| formula | symmetry | theory | conduction-band effective mass [m₀] |
|---|---|---|---|
| RaCaInSbO6 | F-43m | ML-r²SCAN | 0.230 |
| NaIn2F7 | Cmmm | ML-r²SCAN | 0.51 |
| CoO₃Sc | #62 | ML-r2SCAN+U | 1.73 |
| In₂LaSe₄Y | #10 | ML-r2SCAN+rVV10 | 0.85 |
| CuF₆Fr₂ | #139 | ML-r²SCAN | 13.7 |
| CoLiO₃Zn | #21 | ML-r²SCAN | 4.0 |
| Br₆I₂Mo₂Ti | #12 | ML-r2SCAN+U+rVV10 | 7.7 |
| Rb6PbCl8 | Pbam | ML-r2SCAN+rVV10 | 1.96 |
| Br₆SnTl₂Zn | #1 | ML-r2SCAN+rVV10 | 0.81 |
| F₅O₆Si₂Sm₃ | #12 | ML-r²SCAN | 1.11 |
| LaNiIO6 | P312 | ML-r²SCAN | 0.98 |
| ordered K₀.₆Li₀.₄NbO₃ | #39 | ML-r²SCAN | 0.66 |
| IMg₂NaO₆ | #58 | ML-r²SCAN | 0.56 |
| Li₂MgSe₄Si | #82 | ML-r2SCAN, without spin-orbit coupling, over all directions | 0.64 |
| PbAc2I2 | R-3m | ML-r2SCAN+rVV10 | 0.41 |
| KBa3Sr3In2As3I6 | Pnma | ML-r2SCAN+rVV10 | 0.59 |